These notes report only estimates from a machine-learned model of what the named methods would give, not calculations or measurements. Some random noise has been added.

The short answer is that the estimated r2SCAN solute segregation energy (energy with the dopant at its preferred interface site less that with it in the semiconductor) for the Ge_Si substitutional defect at the interface of HfW2 (relaxed from COD 1538989) on Si(110) (remark: an idealized interface) is -0.1 eV.
In this work, the interfacial work of separation for the Ir(111)/O-ended PtCoO2(0001) (delafossite structure) boundary decorated with Cl impurities at 8.3e14 cm⁻² (remark: this method has passed no lab check, and failed one on pairs that react) at the estimated r2SCAN+rVV10 level is 0.44 J/m2.
Entry for the defect in Si (Fd-3m) made by adding interstitial Al to the Ga2V cluster: estimated HSE06 neutral-interstitial binding energy = 4.4 eV.
The estimated HSE06 number for the pair binding energy (energy of the isolated neutral defects minus that of the neutral pair) of the nearest-neighbour pair of P occupying one O site and the Cu interstitial in Cu2O is about 2.0 eV.
[estimated r2SCAN] The energy of segregation (dopant at the optimal interface site minus dopant in the semiconductor) for the O_i defect at the interface of Si(001) with an overlayer of amorphous HfO2 (remark: an idealized interface; a learned potential made the glass) is about -0.9 eV.
According to estimated HSE06, the defect-defect binding energy for the Br_O substitutional defect as a nearest neighbour of Si substituting for Al in Al2O3 (R-3c) (remark: all defects neutral) equals about 0.37 eV.
For a system consisting of a vacancy with one Ge and three C on neighbouring lattice sites in silicon, the estimated HSE06 total binding energy (fully separated minus clustered, neutral charge states throughout) is 1.8 eV.
